MgZrZn$_{14}$P$_{32}$ (C2/m) by ML-r²SCAN+rVV10 → predicted electronic band gap 0.23 eV
Ni12Au6Sn (R-3) by ML-r2SCAN → bulk modulus B$_{0}$ 176 GPa
Na$_{6}$ScN$_{3}$Si$_{6}$O$_{24}$ (P1) by ML-r2SCAN → shear modulus of elasticity 25.5 GPa
TaB2 on O-terminated diamond(110) by ML-r²SCAN with HSE06 band edges (remark: this method failed a lab check) → electron barrier height 3.60 eV
SrZnF$_{4}$(001)/BiOBr(001) by ML-r²SCAN+rVV10 with HSE06 band edges → VBO (SrZnF$_{4}$ relative to BiOBr) -2.13 eV
Sr4Th8In6Si2P3 (P21) by ML-r2SCAN → resistivity ρ at 300 K 152 μΩ cm
AgCaAlF$_{6}$ (P-31m) by ML-r2SCAN → electronic contribution to the dielectric constant from r2SCAN 2.14
Fe/6H-SiC(0001) stack by ML-r²SCAN with HSE06 band edges (remark: this method failed a lab check) → electron barrier height 1.11 eV
amorphous Ta0.9Hf0.1O2.45 on Si by ML-r²SCAN with hybrid band edges (remark: a learned potential made the glass; this method failed a lab check) → conduction band offset (Ta$_{0.9}$Hf$_{0.1}$O$_{2.45}$ relative to Si) 0.67 eV
Pd (Fm-3m), dilute Hf solute by ML-r2SCAN → solution enthalpy referenced to the pure solute element -3.78 eV
Rb$_{2}$RaPaSe$_{4}$ (P2/m) by ML-r²SCAN+rVV10 → effective mass of electrons 6.4 mₑ
CuGaSiSe4 (I-4), Si vacancy, in the growth that favours it most by ML-r²SCAN+rVV10 with HSE06 band edges (remark: further charges may be stable) → formation energy for E$_{F}$ in the middle of the band gap 1.82 eV
Sc$_{4}$GeAs$_{2}$Te$_{4}$ (P2/m) by ML-HSE06 → predicted electronic band gap 0.24 eV
Sr$_{2}$Mg$_{6}$In$_{3}$ (P-62m) by ML-r2SCAN → plasma frequency ω$_{p}$ 3.67 eV
Hf$_{2}$Ga/AlAs(110) stack by ML-r2SCAN → interface energy per unit area 0.58 J m-2
Mg$_{2}$ZnP$_{5}$N$_{5}$ (I4/mmm) by ML-r2SCAN → predicted electronic band gap 1.28 eV
Cd(0001) deposited on c-BN(110) by ML-r²SCAN+rVV10 (remark: this method failed a lab check) → ideal work of separation 0.45 J m-2
amorphous Ge$_{30}$As$_{3}$Se$_{44}$Te$_{23}$ by ML-r²SCAN with HSE06's shift (remark: a learned potential made the glass; this method failed a lab check) → predicted optical band gap E$_{g}$ from the Tauc plot 1.03 eV
C$_{21}$H$_{14}$F$_{2}$O (P2$_{1}$) by ML-r²SCAN+rVV10 → m$_{h}$* 9.2 mₑ
TlAlS$_{2}$ (C2/c), diffusion of interstitial Tl, ion charge: 3, path: the easiest by ML-HSE06 on a learned potential's paths → migration barrier 0.20 eV
NbV2Pt9 (P4/mmm), (001) surface by ML-r2SCAN → surface energy 2.16 J m-2
AlInN$_{2}$(010) [wurtzite (10-10)]/NaMgF$_{3}$(010), coincidence cell 2 by ML-r²SCAN+rVV10 with HSE06 band edges → VBO (AlInN$_{2}$ relative to NaMgF$_{3}$) 4.41 eV
HfTiN (I41md) by ML-r2SCAN → predicted electronic band gap 0.00 eV
Ce$_{7}$Mg$_{8}$SnSe$_{24}$ (Cmcm) by ML-r2SCAN → shear modulus of elasticity 28.2 GPa
WMn2CoPt4 (Pm), (013) surface by ML-RPBE → RPBE ΔE$_{ads}$(*O) -0.78 eV
Nb$_{2}$B$_{2}$C (P4/nmm) by ML-r2SCAN → shear modulus of elasticity 212 GPa
amorphous Te37Ge24Se39 by ML-r²SCAN with HSE06's shift (remark: a learned potential made the glass; this method failed a lab check) → predicted optical band gap E$_{g}$ from the Tauc plot 0.94 eV
Y$_{2}$RhZn (Amm2) by ML-r2SCAN → predicted electronic band gap 0.00 eV
amorphous In63B37 oxide by ML-r²SCAN+rVV10 (remark: a learned potential made the glass) → material density 5.55 g/cc
Na2Fe3BO7 (C2/c), (001) surface by ML-r²SCAN+U → VBM depth below vacuum 4.62 eV
β-Ga$_{1.75}$In$_{0.25}$O$_{3}$/β-Al$_{0.25}$In$_{0.25}$Ga$_{1.5}$O$_{3}$ heterostructure on a (010) β-Al$_{0.5}$Ga$_{1.5}$O$_{3}$ substrate by an ML model of a dielectric-dependent hybrid with spin–orbit coupling (remark: this method failed a lab check) → CBO (β-Al$_{0.25}$In$_{0.25}$Ga$_{1.5}$O$_{3}$ relative to β-In$_{0.25}$Ga$_{1.75}$O$_{3}$) 0.23 eV
Cs3Bi2P3S12 (P21/c), neutral S vacancy, S-rich by ML-r²SCAN+rVV10 → defect formation energy 1.19 eV